Estimated by a model fitted to DFT

The Cr–La complex (Cr<sub>i</sub>–La<sub>Hf</sub>) in ordered Hf<sub>0.5</sub>Zr<sub>0.5</sub>O<sub>2</sub> (Pc) (an ordered alloy) was studied in estimated DFT-HSE06 (remark: shallow levels aren't counted), where its transition level ε(2+/1+) measured from the VBM equals 2.25 eV.
The Cl–Be complex (Cl<sub>i</sub>–Be<sub>Ga</sub>) in zinc-blende gallium monoarsenide was studied in surrogate DFT-HSE06, where its association energy (positive if bound) for n-type limit, E<sub>F</sub> = E<sub>c</sub> equals 0 eV.
The K–Zn complex (K<sub>i</sub>–Zn<sub>Si</sub>) in sinoite (disilicon dinitride oxide) was studied in estimated DFT-HSE06 (remark: shallow levels aren't counted), where its transition level ε(0/1-) measured from the VBM equals 1.39 eV.
Within estimated DFT-HSE06, the Si–Mn complex (Si<sub>Zn</sub>–Mn<sub>Zn</sub>) in zinc-blende ZnTe (remark: shallow levels aren't counted) is found to have a transition level ε(1+/1-) measured from the VBM of 1.54 eV.
Within surrogate DFT-HSE06, a vanadium interstitial defect paired with a F interstitial defect in diamond (carbon) is found to have an association energy (positive if bound) for (F<sub>i</sub>-vanadium<sub>i</sub>)<sup>0</sup> from F<sub>i</sub><sup>1-</sup> + vanadium<sub>i</sub><sup>1+</sup> of 2.06 eV.
The Cu–Li complex (Cu<sub>i</sub>–Li<sub>Ga</sub>) in monoclinic gallium sesquioxide was studied in estimated DFT-HSE06 (remark: shallow levels aren't counted), where its transition level ε(0/1-) measured from the VBM equals 3.01 eV.
The Co–Zn complex (Co<sub>i</sub>–Zn<sub>La</sub>) in hexagonal lanthanum sesquioxide was studied in ML-DFT-HSE06 (remark: shallow levels aren't counted), where its transition level ε(1+/0) measured from the VBM equals 2.64 eV.
S on C's site next to interstitial Cr in 4H-SiC (P63mc) was studied in ML-DFT-HSE06 (remark: shallow levels aren't counted), where its transition level ε(2+/1+) measured from the VBM equals 1.79 eV.
Within surrogate DFT-HSE06, N on O's site next to interstitial Mn in bixbyite In2O3 (Ia-3) (remark: shallow levels aren't counted) is found to have a transition level ε(6+/4+) measured from the VBM of 0.24 eV.
Within surrogate DFT-HSE06, Sb diffusing interstitially in bulk 2H-tungsten(IV) selenide (charge state -1) is found to have a migration barrier of 1.11 eV.
The C–Pd complex (C<sub>i</sub>–Pd<sub>Si</sub>) in diamond cubic elemental silicon (Fd-3m) was studied in surrogate DFT-HSE06, where its association energy (positive if bound) for (Pd<sub>Si</sub>-C<sub>i</sub>)<sup>1-</sup> from Pd<sub>Si</sub><sup>1-</sup> + C<sub>i</sub><sup>0</sup> equals 1.71 eV.
Within estimated DFT-HSE06, the Na–vacancy complex (Na<sub>i</sub>–V<sub>O</sub>) in low quartz (silicon(IV) oxide) (remark: shallow levels aren't counted) is found to have a transition level ε(0/1-) measured down from the CBM of 1.23 eV.
The S–Al complex (S<sub>O</sub>–Al<sub>Hf</sub>) in hafnium(IV) oxide (HfO<sub>2</sub>) (Pca2<sub>1</sub>) was studied in surrogate DFT-HSE06, where its association energy (positive if bound) for Fermi level at the host's own trapped hole's level equals 2.37 eV.
Within estimated DFT-r2SCAN, Pt diffusing interstitially in rock-salt magnesium monoxide (charge state +2) is found to have a migration barrier of 1.24 eV.
Within ML-estimated DFT-HSE06, Cl on O's site next to interstitial Be in wurtzite ZnO (P63mc) is found to have an association energy (positive if bound) for E<sub>F</sub> = E<sub>v</sub> + E<sub>g</sub>/2 of -1.07 eV.
The S–Ge complex (S<sub>O</sub>–Ge<sub>Zr</sub>) in monoclinic zirconium(IV) oxide (P2<sub>1</sub>/c) was studied in ML-estimated DFT-HSE06 (remark: shallow levels aren't counted), where its transition level ε(0/2-) measured from the VBM equals 4.09 eV.
Within surrogate DFT-HSE06, the Hf–Cd complex (Hf<sub>B</sub>–Cd<sub>B</sub>) in boron nitride (BN) (F-43m) (remark: shallow levels aren't counted) is found to have a transition level ε(1-/2-) measured from the VBM of 5.6 eV.
Nb diffusing interstitially in ordered zinc-blende Si<sub>0.5</sub>Ge<sub>0.5</sub> (charge state 0) was studied in estimated DFT-r2SCAN, where its migration barrier equals 2.04 eV.
Within estimated DFT-r2SCAN, Ni-vacancy-assisted migration of Ni-site C in fcc nickel is found to have a migration barrier of 1.27 eV.
Fe migration by the interstitial mechanism in GeO2 (P42/mnm) (rutile, charge +2) was studied in ML-estimated DFT-r2SCAN, where its migration barrier equals 0.81 eV.
Within estimated DFT-HSE06, the Ca–Al complex (Ca<sub>Mo</sub>–Al<sub>Mo</sub>) in 2H-moly disulfide is found to have an association energy (positive if bound) for (Al<sub>Mo</sub>-Ca<sub>Mo</sub>)<sup>0</sup> from Al<sub>Mo</sub><sup>1-</sup> + Ca<sub>Mo</sub><sup>0</sup> + h⁺ of 1.12 eV.
Within surrogate DFT-HSE06, the Ti–Cd complex (Ti<sub>Al</sub>–Cd<sub>Al</sub>) in w-aluminium nitride is found to have an association energy (positive if bound) for p-type limit, E<sub>F</sub> = E<sub>v</sub> of 0 eV.
Ir-vacancy-assisted migration of Ir-site Cl in fcc iridium was studied in ML-estimated DFT-r2SCAN, where its migration barrier equals 1.6 eV.
The Mg–Fe complex (Mg<sub>Ti</sub>–Fe<sub>Ti</sub>) in anatase (titanium(IV) oxide) was studied in ML-DFT-HSE06, where its association energy (positive if bound) for (Fe<sub>Ti</sub>-Mg<sub>Ti</sub>)<sup>2-</sup> from Fe<sub>Ti</sub><sup>0</sup> + Mg<sub>Ti</sub><sup>2-</sup> equals 0.1 eV.